tetragonal MgSi5Zr4 (#123) by ML-r²SCAN => bare Drude plasma energy 3.3 eV
YMgSn2 (P4/mmm) by ML-r²SCAN => RMS Fermi velocity 9 ×10⁵ m/s
orthorhombic CaCo8Fe3 (#28) by ML-r²SCAN => largest principal value of ωp 4.8 eV
LaMg2Sc7Pt4 (P63/mmc) by ML-r²SCAN => RMS Fermi velocity 2.2 ×10⁵ m/s
hexagonal CoGa3Sc8 (#186) by ML-r²SCAN => dielectric loss factor ε″ at 633 nm wavelength 21
triclinic Ag8F28Lu4NiZn3 (#2) by ML-r²SCAN => maximum magnetic moment on an individual atom 1.7 μB
orthorhombic Au5Ga2La (#74) by ML-r²SCAN => formation enthalpy with spin-orbit coupling -0.5 eV atom⁻¹
rhombohedral B2CaO6Sc (#148) by ML-r²SCAN => crystal binding energy relative to isolated atoms 6.4 eV atom⁻¹
orthorhombic Ba2Se5SrZr (#63) by ML-HSE06 => predicted fundamental gap including spin–orbit effects 1.3 eV
tetragonal Ba3La2O4S2 (#139) by ML-r²SCAN shifted to the HSE06 gap => predicted excess of the optical onset over the energy gap 0.49 eV
orthorhombic O3TlY (#62), at 300 kelvin by ML-r²SCAN => upper cut-off frequency enclosing 90% of the integrated spectral thermal conductivity κ(ω) 298 cm-1
monoclinic Hf2N6Ta2Ti (#12) by ML-GGA-PBEsol => modulus of elasticity 401 GPa